Output of a DFT surrogate for real and hypothetical materials

Compound  Space group  Case  Functional  Remark  Result
Ti2Ta3Sr4O14  #25  -  ML-r²SCAN  -  estimated VBM–CBM gap 0.00 eV
LiAg2As3S6  C2/m  -  ML-r²SCAN  -  mh* 0.50 m₀
Tl2ThSe3  C2/m  (201) surface  ML-r²SCAN+rVV10  -  ionisation energy 4.93 eV
CuAu-I-type MnPt(001) deposited on orthorhombic AgCu2PS4(010)  -  -  ML-r²SCAN+rVV10  this method failed a lab check  ideal work of separation 1.99 J/m²